Task: estimate the ML-PBE0 result for ZrTa2O7 (space group R-3m).
Answer: electronic contribution to the dielectric constant 3.59

Task: estimate the ML-DFT-r2SCAN result for RbAlTe2 (space group I4/mcm).
Answer: electronic contribution to the dielectric constant 5.31

Task: estimate the ML-DFT-HSE06 result for Cs1 Ga1 Se2 (space group I-4m2).
Answer: electronic contribution to the dielectric constant 5.01

Task: estimate the ML-r2SCAN0 result for O1 Sn1 (space group P213).
Answer: electronic contribution to the dielectric constant 5.71